formula, symmetry, theory, electron-phonon resistivity at 300 K [μΩ cm]
MgZn₂Rh, Fm3̄m, ML-DFT (r2SCAN), 9.0
Ca2La3Cu8Ge8, Cm, ML-DFT (r2SCAN), 35.8
Ti₃GaC, Pm3̄m, ML-DFT (r2SCAN), 46.3
Au₆AlBi, P4/mmm, ML-DFT (r2SCAN), 26.3
Hf₂TiFe₉Te₁₂, P6̄2m, ML-DFT (r2SCAN), 189
MgTi₅In₃FeCo₆, P3m1, ML-DFT (r2SCAN), 97
ZrNi₂, Pna2₁, ML-DFT (r2SCAN), 57
LuGaSn₂, P4/nmm, ML-PBEsol+SOC, 23.4
ErCu₄Al, P6̄m2, ML-DFT (r2SCAN), 15.0
Cu₂GaSb, P6̄m2, ML-DFT (r2SCAN), 10.9
Ag₂AlF₆, P3̄m1, ML-DFT (PBEsol), 108
Sc₂ZrN₃, C2/m, ML-PBEsol+SOC, 10.5
Er₆Tm₃GaTe₂C₄, C2/m, ML-DFT (PBEsol), 85
Ba6AsS4, Cmcm, ML-DFT (r2SCAN), 130
Li₂BaPt, Pmmn, ML-DFT (PBEsol), 34.9
Y₃Th₃Sn₂GeAs₁₀, I4₁/amd, ML-DFT (r2SCAN), 42.8
CaCoNb₂N₄, Cmcm, ML-DFT (r2SCAN), 125
RbZn, P4/nmm, ML-DFT (PBEsol), 27.1
SrIr₅, P6/mmm, ML-DFT (r2SCAN), 35.7
Y₂PdAg₆, C2/m, ML-DFT (PBEsol), 15.8
SrCoSi, P4/nmm, ML-DFT (r2SCAN), 19.1
Ti₄CoAu, P4/mmm, ML-DFT (r2SCAN), 26.9
Bi₃S₄, Fd3̄m, ML-DFT (r2SCAN), 157
Zn₂₆Ni₃Ag₂Ir₆, Cm, ML-DFT (r2SCAN), 27.8
AgZn₃, P6̄m2, ML-DFT (PBEsol), 5.5
MnCo₃Be₁₆Al₄, P4̄3m, ML-DFT (PBEsol), 30.7
La₄ZnPd₂Pt₂Rh₂, Amm2, ML-DFT (r2SCAN), 45.5
SrZr₂Rh₃, P4/mmm, ML-DFT (r2SCAN), 24.1
MgSnIn₂, Pnma, ML-DFT (r2SCAN), 27.4
Sc₅TeS₄, Immm, ML-DFT (PBEsol), 49
TlFe₂S₂, I4/mmm, ML-DFT (r2SCAN), 95
LaCuAs₂, P4/nmm, ML-PBEsol+SOC, 28.8